Machine-learning estimates for known or invented materials.

With ML-DFT-r2SCAN, we obtain for the (010) surface of K2Pt3RuBr12 [P-1] a surface energy of 0.1 J/m2.
Calculations on HIn5S8 [C2/m] with ML-DFT-HSE06 yield an estimated energy gap of 1.9 eV.